| Formula | Space group | Theory | Gap slope with pressure [meV/GPa] |
|---|---|---|---|
| Sr2P7Br | No. 11 | ML-r2SCAN+rVV10 | -106 |
| germanium(IV) fluoride (GeF4) | No. 65 | ML-r2SCAN+rVV10 | -37 |
| CeWB4 | C2 | ML-r2SCAN | -7 |
| iodosyl sulfate (SI2O6) | No. 15 | ML-r2SCAN | 0 |
| Lu5P6TeO24 | No. 146 | ML-r2SCAN+U | 2 |
| Li3LaAs2 | No. 45 | ML-r2SCAN | -42 |
| CaSnN2 | No. 122 | ML-r2SCAN | 20 |
| Hg2Ga2Se3S2 | No. 164 | ML-r2SCAN+rVV10 | 22 |
| As4S4 | C2/c | ML-r2SCAN+rVV10 | -223 |
| CrN6B18I7 | No. 12 | ML-r2SCAN+U+rVV10 | -60 |
| Cs3Bi2Cu3S6 | No. 13 | ML-r2SCAN | 28 |
| C4H10ZnCl4F6N2 | No. 83 | ML-r2SCAN+rVV10 | 43 |
| BaSrCrTaO6 | F-43m | ML-r2SCAN+rVV10 | -16 |
| BaMg2Th2O7 | No. 44 | ML-r2SCAN | -10 |
| C14H12ZnN8S2 | No. 2 | ML-r2SCAN+rVV10 | -40 |
| K3PO4·7H2O | P21 | ML-r2SCAN | 155 |
| AlGaAsS4 | No. 195 | ML-r2SCAN | -5 |
| SrCa6O(AsO4)4 | No. 166 | ML-r2SCAN | 33 |
| Mn2O(BO3) | No. 14 | ML-r2SCAN+U | -7 |
| Ba7ZnFe8As16O44 | No. 15 | ML-r2SCAN+U | -7 |
| AlNbMoO6 | No. 102 | ML-r2SCAN+U | -5 |
| YScAl6Te8 | No. 10 | ML-r2SCAN+rVV10 | -69 |
| EuSiSe3 | P21/c | ML-r2SCAN+rVV10 | -36 |
| Ag4CdSi2S7 | Aem2 | ML-r2SCAN | 46 |
| MgGeAsP | No. 9 | ML-r2SCAN | 46 |
| Ca3Al2P4 | No. 62 | ML-r2SCAN+rVV10 | -33 |
| Ba2YAlO5 | No. 14 | ML-r2SCAN | 52 |
| Nb5Te2Br8 | No. 12 | ML-r2SCAN | -3 |
| FrAu2ICl2 | P21/m | ML-r2SCAN+rVV10 | -116 |
| LiHf4Ag3As8O24 | No. 15 | ML-r2SCAN | -8 |
| SbAsO3 | P21/c | ML-r2SCAN+rVV10 | -109 |
| LiVTeO6 | No. 163 | ML-r2SCAN | -5 |